Values estimated by a neural network for real and hypothetical materials.

Calculations on a TaSi$_{2}$/AlGaN$_{2}$ (0001) stack with ML-r2SCAN yield an interfacial energy γ of 1.81 J m-2. With ML-r2SCAN, we obtain for a Ti$_{3}$Rh$_{5}$/CdS (0001) stack an interfacial energy γ of 0.56 J m-2. With ML-r2SCAN, we obtain for a RhPb/ZnTe (001) stack an interfacial energy γ of 0.53 J m-2. With ML-r2SCAN, we obtain for VGe2 on GaP(001) an interfacial energy γ of 1.08 J m-2. With ML-r2SCAN, we obtain for a Zr$_{2}$Rh/CdSe (000$\bar{1}$) stack an interfacial energy γ of -0.64 J m-2. Calculations on an Au$_{5}$Sn/ZnO (0001) stack with ML-r2SCAN yield an interfacial energy γ of 0.51 J m-2. Calculations on ScH2 on CdS(0001) with ML-r2SCAN yield an interfacial energy γ of -1.38 J m-2. Calculations on a ScAg/6H-SiC (000$\bar{1}$) stack with ML-r2SCAN yield an interfacial energy γ of 1.18 J m-2. Calculations on NiAl on SiGe(001) with ML-r2SCAN yield an interfacial energy γ of 1.18 J m-2. With ML-r2SCAN, we obtain for a Pd$_{3}$Sn/GaAs (001) stack an interfacial energy γ of 0.64 J m-2. With ML-r2SCAN, we obtain for a Mo/BAs (110) stack an interfacial energy γ of 1.55 J m-2. With ML-r2SCAN, we obtain for Mo3S4 on CdTe(001) an interfacial energy γ of 0.54 J m-2. With ML-r2SCAN, we obtain for IrSn on Si(111) an interfacial energy γ of -0.25 J m-2. With ML-r2SCAN, we obtain for a PdSn$_{3}$/AlN (0001) stack an interfacial energy γ of 1.76 J m-2. With ML-r2SCAN, we obtain for GdB6 on Ge(110) an interfacial energy γ of 1.08 J m-2. Calculations on VPt3 on AlGaN2(0001) with ML-r2SCAN yield an interfacial energy γ of 1.35 J m-2.